Estimated by a model fitted to DFT

Within surrogate HSE06 hybrid DFT, N substituting for O next to interstitial vanadium in HfO₂ (hafnia) (#29) (remark: shallow levels aren't counted) is found to have a (2-/3-) defect level above the top of the valence band of 5.66 eV.
Within surrogate HSE06 hybrid DFT, O substituting for C next to interstitial Co in 4H-silicon carbide (#186) (remark: shallow levels aren't counted) is found to have a (2+/+) defect level above the top of the valence band of 1.04 eV.
Within ML-predicted HSE06 hybrid DFT, La on Zr's site next to Mg on Zr's site in HfZrO4 (Pc) (an ordered alloy) (remark: shallow levels aren't counted) is found to have a (0/-) defect level above the top of the valence band of 0.96 eV.
Within estimated HSE06 hybrid DFT, Sr on Si's site next to interstitial Si in alpha-quartz SiO2 (P3221) (remark: shallow levels aren't counted) is found to have a (2+/+) defect level above the top of the valence band of 1.19 eV.